# ML estimates for materials that may not exist

With ML-r²SCAN, we obtain for Ba3Si2Ag2 (space group C2/m) a C66 of 15 GPa. With ML-r²SCAN, we obtain for K2PdSe4N4 (space group P21/c) a C66 of 6 GPa. With ML-r²SCAN, we obtain for VMg3Be4 (space group P-4n2) a C66 of 52 GPa. Calculations on Ag2LaBaSb (space group I-4m2) with ML-r²SCAN yield a C66 of 23 GPa. Calculations on Zr2Ti3Si4 (space group Pm) with ML-r²SCAN yield a C66 of 120 GPa. Calculations on RuCoY2C (space group P4/mmm) with ML-r²SCAN yield a C66 of 39 GPa. Calculations on Sc3TeN (space group P21/m) with ML-r²SCAN yield a C66 of 61 GPa. Calculations on SrLa2HfAg3As6 (space group Pm) with ML-r²SCAN+rVV10 yield a C66 of 38 GPa. With ML-r²SCAN, we obtain for IrZrSi2 (space group Cmcm) a C66 of 59 GPa. Calculations on Ni5HfGe (space group P4/mmm) with ML-r²SCAN yield a C66 of 89 GPa. With ML-r²SCAN+rVV10, we obtain for ZnBAlTe2Se2 (space group P1) a C66 of 36 GPa. With ML-r²SCAN+rVV10, we obtain for La12Si3Te13Au (space group Pm) a C66 of 30 GPa. With ML-r²SCAN, we obtain for CuIn2CaSi (space group I-4m2) a C66 of 26 GPa. Calculations on Rh2IrCoLa3Ca3 (space group P21) with ML-r²SCAN yield a C66 of 22 GPa. With ML-r²SCAN, we obtain for C12H12N4 (space group P21/c) a C66 of 6 GPa. With ML-r²SCAN, we obtain for Mg2CsF5 (space group Cmcm) a C66 of 27 GPa. With ML-r²SCAN, we obtain for Ni3Mo (space group I4/mmm) a C66 of 171 GPa. With ML-r²SCAN, we obtain for AlCuMg2La (space group I-4m2) a C66 of 23 GPa. Calculations on Rh4CoLa2Ge2 (space group I4/mmm) with ML-r²SCAN yield a C66 of 56 GPa. Calculations on PuO2 (space group P4/nmm) with ML-r²SCAN yield a C66 of 99 GPa. Calculations on Mg6In5Al (space group Immm) with ML-r²SCAN yield a C66 of 23 GPa. Calculations on Rh2ScHf3 (space group P4/mmm) with ML-r²SCAN yield a C66 of 55 GPa. With ML-r²SCAN, we obtain for MnSr2N (space group Cmcm) a C66 of 18 GPa. With ML-r²SCAN, we obtain for GeSi8C9 (space group Imm2) a C66 of 183 GPa.